Calculated results with some random noise added

| Compound | Space group | System | Method | Remark | Result |
|---|---|---|---|---|---|
| monoclinic ZrO2 | - | Mg_Zr-H_i complex | approximate HSE06 | - | stabilization energy of the pair in Mg_Zr(-2) + H_i(-1) → Mg_Zr–H_i(-3) -0.37 eV |
| silicon | - | C on Si's site next to interstitial Fe | approximate HSE06 | - | binding energy at E_F = mid-gap -0.45 eV |
| monoclinic HfO2 | P21/c | complex of the Zr_Hf substitutional defect and Ta on the Hf sublattice at nearest-neighbour separation | approximate HSE06 | - | binding energy (positive if they attract) (Ta_Hf(+1) + Zr_Hf(0) → Ta_Hf–Zr_Hf(+1)) -0.36 eV |
| crystalline InGaZnO4, with Ga and Zn ordered in rows | - | Sn on In's site next to Zn on Ga's site | approximate HSE06 | - | neutral binding energy 2.97 eV |
| α-quartz SiO2 | P3221 | As on Si's site next to interstitial H | approximate HSE06 | - | neutral binding energy 4.21 eV |
| HfZrO4 | Pc | substitutional Si on the Hf site adjacent to one Al atom in place of a host Zr atom, an ordered alloy | approximate HSE06 | the host may rearrange around Al_Zr–Si_Hf(+1) | binding energy of the pair in charge state +1 0.54 eV |
| wurtzite GaN | - | complex of a P_N substitution and P on the N site | approximate HSE06 | - | binding energy (positive if they attract) (P_N(0) + P_N(0) → P_N–P_N(0)) -0.19 eV |
| β-Ga2O3 | - | Ge on Ga's site next to Mg on Ga's site | approximate HSE06 | - | binding energy (positive if they attract) (Ge_Ga(+1) + Mg_Ga(0) → Ge_Ga–Mg_Ga(+1)) 0.51 eV |